Machine-learning estimates, not calculations

Crystal	Case	Theory	Remark	Result
baddeleyite-type HfO2	Mo_Hf-Ta_Hf pair	ML-estimated HSE06	shallow levels aren't counted	thermodynamic charge transition level (-2/-3) from the valence band 5.66 eV
4H-SiC	O_Si–V_Si complex, q = -2	ML-HSE06	-	migration energy 6.24 eV